Estimates for ideal, clean interfaces

{"compound": "CoAl(110) coating on YSi(010)", "method": "ML-estimated r2SCAN+rVV10", "remark": "this method has passed no lab check, and failed one on pairs that react", "work of interfacial separation per unit area [J m-2]": 2.46}
{"compound": "WC-type ZrTe(101̄1)/FeSi-type PdGa(110) junction", "method": "ML-estimated r2SCAN+rVV10", "interface separation energy [J m-2]": 2.5}